# Output of a DFT surrogate for materials that may not exist

We ran ML-r2SCAN+rVV10 on TlSrSbI6 in P312 and found that its shear modulus is 5 GPa.
When Er1 O4 P1 in I4_122, tetragonal is calculated with ML-r2SCAN+U, the shear modulus is 72 GPa.
When In4 Ir1 Sr1 in Cmcm, orthorhombic is calculated with ML-r2SCAN, the shear modulus is 30 GPa.
We ran ML-r2SCAN on Al4 Ga2 O7 in P-43m, cubic and found that its shear modulus is 32 GPa.